Estimates for ideal, clean interfaces

surrogate r2SCAN+rVV10 gives YbIn(100) [Pm-3m]/CaCN₂(01-12) [R-3m] (remark: this method failed a lab check: work of separation) an ideal work of separation (W_sep) of 0.87 J m-2.

surrogate r2SCAN+rVV10 predicts that YIr₂(111) [Fd-3m]/NbGa₃(001) [I4/mmm] has an ideal work of separation (W_sep) of 3.45 J m-2.